Properties predicted by machine learning for known or invented materials (not first-principles results):

Li$_{2}$FeSiSe$_{4}$ [I$\bar{4}$2m] was studied in ML-r2SCAN, where its energy offset of the next same-spin conduction band equals 0.38 eV.
Li3Gd2(BO3)3 [Amm2] was studied in ML-r2SCAN, where its energy offset of the next same-spin conduction band equals 0.01 eV.
Within ML-r2SCAN, GdLa2O4Br [P4/mmm] is found to have an energy offset of the next same-spin conduction band of 0.22 eV.
Within ML-r2SCAN+U, Ni$_{7}$TiO$_{16}$ [P$\bar{3}$m1] is found to have an energy offset of the next same-spin conduction band of 0.04 eV.
Within ML-r2SCAN+U, BaCrNbO6 [P42nm] is found to have an energy offset of the next same-spin conduction band of 0.00 eV.
Ce$_{2}$AlCoAg$_{2}$Cl$_{18}$ [P2$_{1}$] was studied in ML-r2SCAN+U+rVV10, where its energy offset of the next same-spin conduction band equals 0.03 eV.
YFeSeO$_{6}$ [P$\bar{3}$1c] was studied in ML-r2SCAN+U, where its energy offset of the next same-spin conduction band equals 0.01 eV.
monoclinic Fe2UBr8 [C2/m] was studied in ML-r2SCAN+rVV10, where its energy offset of the next same-spin conduction band equals 0.12 eV.
Na$_{3}$Mn$_{2}$VO$_{6}$ [C2/m] was studied in ML-r2SCAN+U, where its energy offset of the next same-spin conduction band equals 0.34 eV.
NaCaMnO4 [Cmcm] was studied in ML-r2SCAN+U, where its energy offset of the next same-spin conduction band equals 0.02 eV.
Sr$_{6}$Ti$_{2}$Mn$_{3}$Ge$_{4}$O$_{21}$ [P$\bar{1}$] was studied in ML-r2SCAN+U, where its energy offset of the next same-spin conduction band equals 0.07 eV.
TlPuPO$_{6}$ [C2] was studied in ML-r2SCAN, where its energy offset of the next same-spin conduction band equals 0.08 eV.
Within ML-r2SCAN, MgMo$_{3}$Te$_{4}$ [P$\bar{1}$] is found to have an energy offset of the next same-spin conduction band of 0.11 eV.
Within ML-r2SCAN+U, Ba3Mn2TiO9 [P63/mmc] is found to have an energy offset of the next same-spin conduction band of 0.00 eV.
Cs2VI2Cl4 [I212121] was studied in ML-r2SCAN+U+rVV10, where its energy offset of the next same-spin conduction band equals 0.04 eV.
Within ML-r2SCAN+rVV10, C$_{14}$H$_{12}$CoMn$_{2}$O$_{6}$ [P2$_{1}$/c] is found to have an energy offset of the next same-spin conduction band of 0.00 eV.
Within ML-r2SCAN+U, Ti3CrSb2(PO4)6 [I-42d] is found to have an energy offset of the next same-spin conduction band of 0.01 eV.
Within ML-r2SCAN+rVV10, NaCuCl$_{3}$ [P6$_{1}$22] is found to have an energy offset of the next same-spin conduction band of 0.01 eV.
Y$_{16}$Mo$_{15}$O$_{44}$(AsO$_{4}$) [P$\bar{1}$] was studied in ML-r2SCAN+U, where its energy offset of the next same-spin conduction band equals 0.08 eV.
Ni$_{5}$V(NbO$_{4}$)$_{6}$ [C2] was studied in ML-r2SCAN+U, where its energy offset of the next same-spin conduction band equals 0.15 eV.
Mg$_{2}$NiWO$_{6}$ [Fm$\bar{3}$m] was studied in ML-r2SCAN+U, where its energy offset of the next same-spin conduction band equals 0.04 eV.
Y$_{3}$TiMn$_{3}$Ru$_{3}$W$_{2}$O$_{22}$ [Cm] was studied in ML-r2SCAN+U, where its energy offset of the next same-spin conduction band equals 0.05 eV.
Cs2Gd2Se3Te [P3m1] was studied in ML-r2SCAN+rVV10, where its energy offset of the next same-spin conduction band equals 0.03 eV.
Within ML-r2SCAN+rVV10, Si32H22CuN8O4Te4 [P1] is found to have an energy offset of the next same-spin conduction band of 0.51 eV.
Na$_{4}$Np$_{3}$HoS$_{8}$ [R$\bar{3}$m] was studied in ML-r2SCAN, where its energy offset of the next same-spin conduction band equals 0.10 eV.
AgVMoF6 [P-31c] was studied in ML-r2SCAN+U, where its energy offset of the next same-spin conduction band equals 0.95 eV.
AgMnMo$_{2}$O$_{7}$ [C2] was studied in ML-r2SCAN+U, where its energy offset of the next same-spin conduction band equals 0.12 eV.
MgFeI$_{5}$ [P2$_{1}$/c] was studied in ML-r2SCAN+U, where its energy offset of the next same-spin conduction band equals 0.00 eV.
Within ML-r2SCAN+rVV10, Ba$_{2}$CuO$_{2}$ICl [I4mm] is found to have an energy offset of the next same-spin conduction band of 3.49 eV.
K$_{6}$Ba$_{6}$Mn$_{3}$Al$_{4}$VO$_{21}$ [P$\bar{1}$] was studied in ML-r2SCAN+U, where its energy offset of the next same-spin conduction band equals 0.12 eV.
Cs$_{3}$NpTeSe$_{3}$S [Cc] was studied in ML-r2SCAN+rVV10, where its energy offset of the next same-spin conduction band equals 0.01 eV.
spessartine (Mn$_{3}$Al$_{2}$Si$_{3}$O$_{12}$) was studied in ML-r2SCAN+U, where its energy offset of the next same-spin conduction band equals 0.54 eV.